TlRhS2 (R-3m) was studied in ML-r²SCAN and HSE06, where its frequency of the strongest IR mode equals 271 cm⁻¹.

Within ML-DFT-r2SCAN, Sr3Si2O7 (P21/c) is found to have a frequency of the strongest IR mode of 953 cm⁻¹.

Sr6N2Te3 (R-3c) was studied in ML-r²SCAN+rVV10 and r²SCAN, where its frequency of the strongest IR mode equals 326 cm⁻¹.

MgVNi3O6 (Cm) was studied in ML-r²SCAN+U and HSE06, where its frequency of the strongest IR mode equals 437 cm⁻¹.

Sr2Te3O (P1) was studied in ML-r²SCAN+rVV10 and r²SCAN, where its frequency of the strongest IR mode equals 355 cm⁻¹.

Within ML-DFT-r2SCAN, BaGe(BO3)2 (R-3) is found to have a frequency of the strongest IR mode of 1234 cm⁻¹.

Th3Zr3Nb4O22 (Ibam) was studied in ML-DFT-r2SCAN, where its frequency of the strongest IR mode equals 422 cm⁻¹.

CsZr2(PO4)3 (C2/c) was studied in ML-DFT-r2SCAN, where its frequency of the strongest IR mode equals 994 cm⁻¹.

Within ML-r²SCAN+rVV10 and r²SCAN, ordered HgAsTe1.5S0.5 (C2) is found to have a frequency of the strongest IR mode of 237 cm⁻¹.

Within ML-r²SCAN+rVV10 and r²SCAN, CsTl2BrF2 (P21/m) is found to have a frequency of the strongest IR mode of 216 cm⁻¹.

AgAl3P2Te2 (P-4m2) was studied in ML-r²SCAN+rVV10 and r²SCAN, where its frequency of the strongest IR mode equals 374 cm⁻¹.

Within ML-DFT-r2SCAN, Zn6(BP4O16)(PO4) (I-4c2) is found to have a frequency of the strongest IR mode of 1096 cm⁻¹.